MnSb (10-10) on ErMg (110), fit 3 by ML-r2SCAN+rVV10 (remark: this method failed a lab check) -> work of separation 2.03 J/m²